CoNiSi [Pnma], (001) surface / ML-r2SCAN / electron work function: 4.7 eV
Al₄₉N₉H₄₂ glass (at.%, 2.014 g/cm3) / ML-r²SCAN+rVV10 (remark: a learned potential made the glass) / Young's modulus: 88 GPa
monolayer GaTe on Re(10-10) / ML-r²SCAN+rVV10 with HSE06 band edges (remark: this method failed a lab check) / n-SBH: 0.9 eV
VPt₇ [#187] / ML-r2SCAN (remark: without LO-TO splitting) / highest optical phonon frequency at Γ: 224 cm⁻¹
C26H32Cl4N4O2Pt [P-1] / ML-r²SCAN+rVV10 / ΔEf: -0.2 eV/atom
ScBiO₄ [#88] / ML-HSE06 / high-frequency relative permittivity: 5.4
Ge2TeS6 [C2/c] / ML-r²SCAN+rVV10 / ΔEf: -0.2 eV/atom
RuGeO4 [I41md] / ML-r2SCAN / estimated bandgap energy: 0.3 eV
Zn2GaPN4 [P1] / ML-r2SCAN (remark: without LO-TO splitting) / highest optical phonon frequency at Γ: 916 cm⁻¹
amorphous Si80B20 oxynitride with 20% N / ML-r²SCAN+rVV10 (remark: a learned potential made the glass) / Young's modulus: 81 GPa
Ga2GeS [I-42d] / ML-r²SCAN, without spin-orbit coupling, over all directions / CBM effective mass: 0.10 mₑ
Bi₂CuO₄ [#130], (101) surface plane, from the bulk band edges / ML-r2SCAN / IP: 4.7 eV
ZnVO₃Br [#2], vanadium antisite on the Zn site / ML-HSE06 (remark: further charges may be stable) / (0/1-) CTL above the VBM: 3.0 eV
BeV3Se8 [P21/m] / ML-r²SCAN+U / G: 20 GPa
SrCd₃As₄Ir₄O₂₀ [#62] / ML-HSE06 / estimated bandgap energy: 2.3 eV
SrCrCoPdP₃ [#7] / ML-r2SCAN / estimated bandgap energy: 0.0 eV